TaNiB2C2 in #156 by ML-r²SCAN+rVV10 => B 271 GPa
Li2Ag2SnSe4 in P2/c by ML-r²SCAN+rVV10 => formation energy E_f calculated with spin–orbit coupling (SOC) -0.6 eV/atom
Sr2Ni3WSn4 in #115 by ML-r2SCAN => reflectance at a wavelength of 450 nm 44 %
Ta4V2CuRu6Au3 in #6 by ML-r2SCAN => μ0M 0.01 T
C12H14As2O4SZn in #2 by ML-HSE06 => predicted band gap with SOC 3.9 eV
KAu2 in #194 by ML-r2SCAN => phonon free energy Fph(100 K) 4 meV atom⁻¹
TiMnCrAg in F-43m by ML-r2SCAN => Young's modulus of elasticity 114 GPa
Ba6CoSi2Ga in #146 by ML-r2SCAN => C13 14 GPa
InGa2N3 in #9 by ML-r²SCAN shifted to the HSE06 gap => birefringence Δn at long wavelengths 0.011
ZnIn2Te2S2 in #1, vacancy on the sulfur sublattice, at the allowed chemical potentials that minimize its formation energy by ML-r²SCAN+rVV10 with HSE06 band edges (remark: further charges may be stable) => energy of formation for net charge 0 with the electron chemical potential at the VBM 1.1 eV
Nb4AuAlC2 in #187 by ML-r2SCAN (remark: probably metallic, and in good metals electrons carry most of the heat) => minimum lattice thermal conductivity 1.2 W/(m K)
C2/m SrBi2O4(100) on P63/mmc BN(0001), fit 2 by ML-r²SCAN+rVV10 with HSE06 band edges => conduction band step from BN to SrBi2O4 -0.6 eV